Throughout this document, values are a machine-learned model's estimates of what the named functional would produce, not calculations or measurements. Some random noise has been added.

Modelling Ag on Ge's site next to Fe on Ge's site in diamond-cubic Ge (Fd-3m) with surrogate HSE06, one finds that the association energy (isolated defects minus complex) for neutral pair from neutral constituents is 0.08 eV.
Note that the surrogate HSE06 Eb for neutral defects (positive = bound) for Mg on Si's site next to interstitial Ni in zinc-blende SiGe (F-43m, an ordered alloy) is 1.55 eV.
For reference, the surrogate HSE06 binding energy (positive if they attract) (between neutral defects) for Co_Ge–Mo_Ge in Ge is about 1.7 eV.
Within surrogate HSE06, the binding energy (positive if they attract) (between neutral defects) for a vacancy–Ag defect pair (V<sub>Ga</sub>–Ag<sub>Ga</sub>) in indium gallium zinc oxide InGaZnO<sub>4</sub> (P2/m, no. 10, atomically ordered alloy) comes to about 1.08 eV.
Based on surrogate HSE06, the pair binding energy for neutral defects (energy released on pairing) for substitutional aluminum neighboring interstitial boron (Al_{Si}–B_{i}) in diamond cubic elemental silicon (Fd-3m, No. 227) is estimated at 2.28 eV.
The surrogate HSE06 result for the E_b for neutral defects (> 0 is attractive) of the complex formed by beryllium-site germanium and oxygen-site arsenic in wurtzite beryllium oxide is 5.6 eV.
We consider substitutional S on the N site complexed with interstitial Co in hexagonal boron nitride, for which the surrogate HSE06 association energy for neutral pair from neutral constituents (energy released on pairing) is about 1.5 eV.
For reference, the surrogate HSE06 binding energy (positive if they attract) (between neutral defects) for a pair made of a C interstitial defect and an Ag-for-Sn substitution in rutile SnO2 is 4.17 eV.
Within the surrogate r2SCAN approximation, the minimum segregation energy (interface minus semiconductor interior, at the most favourable site) for As on a host lattice site at the interface between Tl and Si (001) (remark: an idealized interface) takes the value about -1.1 eV.
